Surrogate-model predictions

Task: estimate the ML-predicted HSE06 result for a pair made of nickel at an interstitial site and a tungsten atom occupying a carbon lattice site in beta-SiC.
Answer: binding energy of the complex for neutral pair from neutral constituents (positive = bound) 0.61 eV

Q: What does ML-estimated HSE06 give for Re on Hf's site next to Ta on Hf's site in monoclinic HfO2 in P21/c?
A: The binding energy of the complex for (Re_Hf-Ta_Hf)^-3 formed from Re_Hf^-2 + Ta_Hf^-1 (positive = bound) is 0.04 eV.

Task: estimate the surrogate HSE06 result for a pair made of an yttrium atom occupying an aluminum lattice site and a phosphorus atom occupying an oxygen lattice site in α-Al2O3.
Answer: binding energy of the complex for neutral pair from neutral constituents (positive = bound) 0.22 eV

Q: What does ML-estimated HSE06 give for a pair made of sodium at an interstitial site and interstitial nitrogen in AlN?
A: The binding energy of the complex for (N_i-Na_i)^+2 formed from N_i^+1 + Na_i^+1 (positive = bound) is -0.47 eV.